ML estimates

Task: estimate the ML-r²SCAN+rVV10 result for amorphous Hf–Al–Ti–O (27.7 at.% Hf, 5.1 at.% Al, 1.4 at.% Ti and 65.8 at.% O) (remark: a learned potential made the glass).
Answer: mass per unit volume 8.60 g cm⁻³

Task: estimate the ML-r²SCAN+rVV10 result for amorphous Ti–Nb–O (28.4 at.% Ti, 4.2 at.% Nb and 67.4 at.% O) (remark: a learned potential made the glass).
Answer: Young's modulus E 117 GPa

Task: estimate the ML model of a dielectric-dependent hybrid + SOC result for the β-AlGaO₃/β-(Al₀.₃₇₅Ga₀.₆₂₅)₂O₃ heterojunction, pseudomorphic on β-Al₀.₅In₀.₂₅Ga₁.₂₅O₃(010) (remark: this method failed a lab check).
Answer: electron barrier from β-AlGaO₃ into β-Al₀.₇₅Ga₁.₂₅O₃ -0.31 eV

Q: What does ML-r²SCAN and HSE06 give for Ba₂Ir₃O₁₂PdSr [P3₂21]?
A: The low-frequency dielectric constant is 17.2.

Task: estimate the ML-r²SCAN+rVV10 with HSE06 band edges result for Au(111) bonded to rock salt-structured BaO(001).
Answer: n-type Schottky barrier height 2.56 eV

Task: estimate the ML-r²SCAN+rVV10 result for Bi(0001) bonded to Ti-terminated orthorhombic perovskite-structured CaTiO₃(010) (remark: this method failed a lab check).
Answer: work of separation W_sep 0.42 J/m^2

Task: estimate the ML-r²SCAN result for the zirconium iron nitride Zr₃FeN [P6/mmm].
Answer: ħω_p 2.22 eV

Task: estimate the ML-r²SCAN+rVV10 result for Si₂CN₄(100) [Aea2] on top of Cs₂SnCl₆(111) [Fm3̄m] (remark: this method failed a lab check).
Answer: work of separation W_sep 0.36 J/m^2